A fitted model's guesses for materials that may not exist (not first-principles results).

[an ML model of the study of a defect (r2SCAN, against HSE06's band edges, with one trapped carrier's self-interaction removed)] TiSn3O8 (Immm), interstitial H (remark: further charges may be stable): defect formation energy for a midgap Fermi level, minimized over the allowed atomic chemical potentials = -0.17 eV